Approximate values from a learned model

Calculations on PtIn2B2 (platinum indium boride) [I4/mmm, tetragonal] with ML-DFT-r2SCAN yield a bare plasma frequency ωpl of 5.83 eV.
With ML-DFT-r2SCAN, we obtain for Fe2V4Sn3C3 (iron vanadium tin carbide) [C2/c, monoclinic] a bare plasma frequency ωpl of 2.48 eV.
Calculations on the Cu-Au-Ni compound Cu12Au3Ni [P4/mmm, tetragonal] with ML-DFT-r2SCAN yield a bare plasma frequency ωpl of 6.73 eV.
With ML-DFT-r2SCAN, we obtain for the Sc-Mg-Ga compound Sc4MgGa3 [R-3m, rhombohedral] a bare plasma frequency ωpl of 2.79 eV.
With ML-DFT-r2SCAN, we obtain for the Cr-Ag-Pt-Au compound CrAg3PtAu4 [Cm, monoclinic] a bare plasma frequency ωpl of 4.57 eV.
Calculations on Pt4ZnSc2MgSr2 [P3m1, trigonal] with ML-DFT-r2SCAN yield a bare plasma frequency ωpl of 3.52 eV.
With ML-DFT-r2SCAN, we obtain for HfNiAl [Imma] a bare plasma frequency ωpl of 3.92 eV.
With ML-DFT-r2SCAN, we obtain for the Ti-Mo-Co-Al compound Ti2Mo4CoAl [R-3m, rhombohedral] a bare plasma frequency ωpl of 2.97 eV.
With ML-DFT-r2SCAN, we obtain for the Ca-Ta-Zn-Ir compound Ca3TaZn11Ir3 [P4/nmm, tetragonal] a bare plasma frequency ωpl of 3.06 eV.
With ML-DFT-r2SCAN, we obtain for Fe6SnTe2 (iron tin telluride) [I4mm, tetragonal] a bare plasma frequency ωpl of 2.85 eV.
Calculations on the Sr-Mg-Ag compound SrMg2Ag4 [Immm, orthorhombic] with ML-DFT-r2SCAN yield a bare plasma frequency ωpl of 5.47 eV.
With ML-DFT-r2SCAN, we obtain for Au5Pd4Ga4 [I4/m] a bare plasma frequency ωpl of 5.23 eV.